Values estimated by a neural network for materials that may not exist:

With ML-r²SCAN, we obtain for KAsTeO6 (C222) a predicted bandgap of 3.09 eV.

With ML-r2SCAN+rVV10, we obtain for In2CuAsTe2 (Imm2, No. 44) a bulk modulus of 54 GPa.

Calculations on Ga3Al9Ba3S20 (R3, No. 146) with ML-HSE yield an ε_inf of 4.55.

Calculations on melt-quenched amorphous SnO2–In2O3–SiO2 (67.8 mol% SnO2, 14.9 mol% In2O3, 17.2 mol% SiO2) with ML-r2SCAN+rVV10 (remark: a learned potential made the glass) yield an E_form of -1.92 eV/atom.

With ML-r2SCAN+rVV10, we obtain for 2L-ReTeS (remark: this method failed a lab check) an interfacial work of separation of 0.334 J m-2.

With ML-HSE, we obtain for Li substituting for Mg (LiMg) in Mg2BrCl3 (R-3m, No. 166) (remark: further charges may be stable) a (0/+1) defect level above the top of the valence band of 0.40 eV.

With ML-r2SCAN with HSE06 band edges, we obtain for Nb4N5 on a Si(110) substrate (remark: this method failed a lab check) a Schottky barrier height for electrons of 0.49 eV.

With ML-r2SCAN with HSE06 band edges, we obtain for S substituting for N (SN) in TiSrN2 (P4/nmm, No. 129) (defect formation energy minimized over growth conditions) (remark: further charges may be stable) a ΔH_f (E_F = E_VBM + E_g/2) of 1.15 eV.

With ML-HSE, we obtain for Ca3Sr9Ra9Ba3Sb8N8 (P63/mmc, No. 194) a predicted bandgap of 1.24 eV.

With ML-r2SCAN+rVV10, we obtain for a neutral vacant Se site (VSe) in CoCu2GeSe4 (I-4, No. 82) (selenium chemical potential at its upper limit) an E_form of 2.37 eV.

With ML-r2SCAN+U, we obtain for Ni5Rh2O8 (P-1) an E_form of -1.07 eV/atom.

Calculations on α-Ta(110) with an orthorhombic Ta3S2(010) overlayer with ML-r2SCAN+rVV10 (remark: this method failed a lab check) yield a separation work of 2.13 J m-2.

With ML-r2SCAN+rVV10, we obtain for the 1L-WSSe (S side down)/NiSi2(111) interface a work of separation without relaxation of 0.35 J m-2.

Calculations on melt-quenched amorphous Al61N39 (at.%, 2.250 g/cm3) with ML-r²SCAN (remark: a learned potential made the glass) yield a static dielectric constant ε_0 of 9.6.

With ML-r2SCAN+rVV10 with HSE06 band edges, we obtain for Pm-3m CoAl(110) on P42/mnm SnO2(110) (remark: this method failed a lab check) a Schottky barrier height for electrons of -0.32 eV.

Calculations on Zr2NiSb3 (Cm) with ML-r²SCAN yield an intraband plasma frequency of 2.94 eV.